All values below are estimates from a machine-learned model of what the named method would give, not calculations or measurements. Some random noise has been added.

Question: For the Si$_{O}$–Ta$_{i}$ complex in m-HfO$_2$, what is the association energy for neutral defects (positive = bound) in ML-DFT-HSE06? Answer: 3.36 eV.
System: Au on La's site next to interstitial Ag in hexagonal La2O3 (P-3m1); functional: ML-DFT-HSE06; binding energy (positive if they attract) (between neutral defects): 5.28 eV.
With ML-DFT-HSE06, the pairing energy (neutral defects, positive means attraction) for the Mo_Si-V_Si associate in zircon-type ZrSiO4 is 3.5 eV.
In the case of the hafnium-antimony pair (Hfᵢ–Sb_{O}) in monoclinic zirconia (P2₁/c), the binding energy for neutral pair from neutral constituents (positive means attraction) from ML-DFT-HSE06 is about 2.4 eV.
The binding energy Eb for neutral defects (energy cost of separating the pair) that ML-DFT-HSE06 assigns to a vacancy of Cu next to C on O's site in Cu2O (Pn-3m) is 0.0 eV.
Estimated E_b (neutral defects, > 0 is attractive) for Si on P's site next to interstitial W in zinc-blende InP (F-43m) (ML-DFT-HSE06): about 2.1 eV.
The ML-DFT-HSE06 functional places the E_bind for neutral pair from neutral constituents (energy cost of separating the pair) for interstitial Zr adjacent to B incorporated on the Mo sublattice in 2H-molybdenum(IV) sulfide (P63/mmc, no. 194) at 4.09 eV.
Within ML-DFT-HSE06, the binding energy Eb (neutral pair from neutral constituents, positive means attraction) for a nearest-neighbor Pd_Ti–Si_O pair in anatase (TiO2) comes to 3.9 eV.
ML-DFT-HSE06 predicts the binding energy (positive if they attract) (between neutral defects) for Ta_i-P_O in rutile stannic oxide to be 3.1 eV.
Estimated Eb (positive if bound) for neutral pair from neutral constituents for Ta replacing Al neighboring Ca replacing Al in corundum (aluminium oxide) (ML-DFT-HSE06): 6.5 eV.
